Surrogate-model predictions

[estimated DFT (r2SCAN)] 3C-SiC (F-43m, no. 216), vanadium interstitial migration, neutral: migration barrier = 2.38 eV